Estimates for ideal, clean interfaces

ML-predicted r²SCAN+rVV10 run on Pm-3m TmTl(111) on Fd-3m ZrW2(111) finished: interface separation energy = 3.83 J m-2
ML-predicted r²SCAN+rVV10 run on CaAg(111) (Cmcm) with an Au(111) (Fm-3m) overlayer finished: interface separation energy = 2.25 J m-2
ML-predicted r²SCAN+rVV10 run on P42/n Zr3Si(100) on I41/amd BaCu2O2(001) (remark: this method failed a lab check: work of separation) finished: interface separation energy = 2.87 J m-2
ML-predicted r²SCAN+rVV10 run on Pm-3m TmAu(110) on Fm-3m Pt(100) finished: interface separation energy = 4.56 J m-2
ML-predicted r²SCAN+rVV10 run on PbBi2S4(001) (Pnma) with an AgCl(100) (Fm-3m) overlayer finished: interface separation energy = 0.66 J m-2
ML-predicted r²SCAN+rVV10 run on YB6(111) (Pm-3m) with a CoAl(111) (Pm-3m) overlayer finished: interface separation energy = 3.3 J m-2
ML-predicted r²SCAN+rVV10 run on P4/mmm TiAl(101) on Pnma K2SO4(100) (remark: this method failed a lab check: work of separation) finished: interface separation energy = 0.71 J m-2
ML-predicted r²SCAN+rVV10 run on TaON(100) (P2_1/c) with a MgCN2(01-12) (R-3m) overlayer finished: interface separation energy = 0.93 J m-2
ML-predicted r²SCAN+rVV10 run on BaTe2(112) (I4/mcm) with a BeS(110) (F-43m) overlayer finished: interface separation energy = 0.51 J m-2
ML-predicted r²SCAN+rVV10 run on CaI2(0001) (P-3m1) with a Nb2B3(111) (Cmcm) overlayer (remark: this method failed a lab check: work of separation) finished: interface separation energy = 0.38 J m-2
ML-predicted r²SCAN+rVV10 run on ZrMo2O8(20-1) (C2/c) with a Ti2O(0001) (P-3m1) overlayer (remark: this method failed a lab check: work of separation) finished: interface separation energy = 5.04 J m-2
ML-predicted r²SCAN+rVV10 run on Fm-3m Ac(100) on Pm-3m BaZrO3(100) (remark: this method failed a lab check: work of separation) finished: interface separation energy = 2.01 J m-2